According to ML-r2SCAN, crystalline Mo3AlN4 on amorphous SiO2 (remark: a learned potential made the glass; this method failed a lab check) has an eWF of 3.6 eV. According to ML-r2SCAN, Rh$_3$Zr/ZrO$_2$ (remark: a learned potential made the glass; this method failed a lab check) has an eWF of 4.4 eV. According to ML-r2SCAN, CrBa/SiO$_2$ (remark: a learned potential made the glass; this method failed a lab check) has an eWF of 2.9 eV. At the ML-r2SCAN level, crystalline VWC$_2$/Al$_2$O$_3$ (remark: a learned potential made the glass; this method failed a lab check) shows an eWF of 4.3 eV. At the ML-r2SCAN level, crystalline Hf/SiO$_2$ (remark: a learned potential made the glass; this method failed a lab check) shows an eWF of 3.7 eV. At the ML-r2SCAN level, GaSi/Al$_2$O$_3$ (remark: a learned potential made the glass; this method failed a lab check) shows an eWF of 4.0 eV. According to ML-r2SCAN, GaSi$_3$/Al$_2$O$_3$ (remark: a learned potential made the glass; this method failed a lab check) has an eWF of 4.0 eV. At the ML-r2SCAN level, CoIr/HfSiO$_4$, interfacial oxygen 2 nm⁻² (remark: a learned potential made the glass; this method failed a lab check) shows an eWF of 5.2 eV. According to ML-r2SCAN, crystalline IrPd/HfO$_2$, interfacial oxygen 2 nm⁻² (remark: a learned potential made the glass; this method failed a lab check) has an eWF of 5.5 eV. At the ML-r2SCAN level, Mg$_3$Al/ZrO$_2$ (remark: a learned potential made the glass; this method failed a lab check) shows an eWF of 3.5 eV. According to ML-r2SCAN, AlRh/SiO$_2$ (remark: a learned potential made the glass; this method failed a lab check) has an eWF of 4.2 eV. At the ML-r2SCAN level, crystalline ZrW/ZrO$_2$ (remark: a learned potential made the glass; this method failed a lab check) shows an eWF of 3.6 eV.